Surrogate-model predictions

formula & method & remark & W$_{sep}$ [J m-2] \\
\hline
Fe(110)/N-terminated Ta$_{2}$N(0001) interface & ML-estimated r2SCAN+rVV10 & this method has passed no lab check, and failed one on pairs that react & 3.34 \\
Mo$_{3}$B$_{2}$(100) [P4/mbm]/Co$_{2}$Al$_{9}$(001) [P2$_{1}$/c] interface & ML-estimated r2SCAN+rVV10 & - & 5.14 \\
Ti$_{2}$C(100) [Fd$\bar{3}$m]/YSb(100) [Fm$\bar{3}$m] interface & ML-estimated r2SCAN+rVV10 & - & 2.06 \\
YIr$_{2}$(110) [Fd$\bar{3}$m]/ZrTe(10$\bar{1}$0) [P$\bar{6}$m2] interface & ML-estimated r2SCAN+rVV10 & - & 2.09 \\
La(001) on B-ended MgB2(10−14) (aluminium diboride structure) & ML-estimated r2SCAN+rVV10 & this method has passed no lab check, and failed one on pairs that react & 2.65 \\
K$_{3}$P(10$\bar{1}$0) [P6$_{3}$/mmc]/OsP$_{2}$(010) [Pnnm] interface & ML-estimated r2SCAN+rVV10 & - & 0.78 \\
Cr(110)/Nb-terminated NbB$_{2}$(0001) interface & ML-estimated r2SCAN+rVV10 & this method has passed no lab check, and failed one on pairs that react & 4.81 \\
LaPt$_{2}$(100) [Fd$\bar{3}$m]/GaAs(100) [F$\bar{4}$3m] interface & ML-estimated r2SCAN+rVV10 & this method failed a lab check: work of separation & 2.66 \\
TaC(100) [Fm$\bar{3}$m]/Yb(110) [Fm$\bar{3}$m] interface & ML-estimated r2SCAN+rVV10 & - & 1.74 \\
Ag(100) [Fm$\bar{3}$m]/PtGe(101) [Pnma] interface & ML-estimated r2SCAN+rVV10 & - & 2.14 \\
MgV$_{2}$O$_{6}$(001) [C2/m]/WSe$_{2}$(0001) [P6$_{3}$/mmc] interface & ML-estimated r2SCAN+rVV10 & - & 0.23 \\
CoSi(110) [P2$_{1}$3]/MnIr(110) [P4/mmm] interface & ML-estimated r2SCAN+rVV10 & - & 3.99 \\
P63/mmc Mg(10-10) on P4/nmm TaMoN(001) & ML-estimated r2SCAN+rVV10 & - & 1.48 \\
Ta$_{2}$AlC(0001) [P6$_{3}$/mmc]/Cu$_{3}$Al(001) [Pmmn] interface & ML-estimated r2SCAN+rVV10 & - & 4.42 \\
MnPt(001) [P4/mmm]/Ti$_{3}$AlC(100) [Pm$\bar{3}$m] interface & ML-estimated r2SCAN+rVV10 & - & 4.34 \\
Ag$_{2}$F(01$\bar{1}$1) [P$\bar{3}$m1]/Au(110) [Fm$\bar{3}$m] interface & ML-estimated r2SCAN+rVV10 & - & 1.66 \\